Neural-network predictions for materials that may not exist

We ran ML-r2SCAN+rVV10 with HSE06 band edges on the point defect N_Sn in As2MgSn (I-42d) (remark: further charges may be stable) and found that its (+/0) defect level above the top of the valence band is 0.78 eV.
We ran ML-r2SCAN with HSE06 band edges on Ca5Au3 on 3C-SiC(110) (remark: this method failed a lab check) and found that its Schottky barrier Φn is 0.72 eV.
We ran ML-r²SCAN on Al3Be2InLa2O11 (C2221) (temperature: 300) and found that its direction-averaged phonon thermal conductivity of the isotopically pure crystal at 300 K from the Boltzmann transport equation with r2SCAN is 4.1 W/m-K.
We ran ML-r2SCAN+rVV10 on R3m molybdenum disulfide (0001) on P-4m2 Si3Ge(112) [diamond structure (110)] (remark: this method failed a lab check) and found that its separation work is 0.33 J m-2.
When amorphous SiO2/HfO2 with an oxide layer of 75% Ce and 25% La is calculated with ML-r²SCAN (remark: a learned potential made the glass; this method failed a lab check; the HfO2 is largely crystalline), the ΔVth is -0.509 V.
We ran ML-r²SCAN on the (111) surface of Rb2In2SiS6 (Cc) and found that its surface energy is 0.30 J m-2.
When the (0001) surface of Cs2SeS (P31m) (from the bulk band edges) is calculated with ML-r²SCAN, the ionization potential is 2.81 eV.
We ran ML-r²SCAN on Li4Cu2Te2Se (P-3m1) and found that its E_f is -0.85 eV atom⁻¹.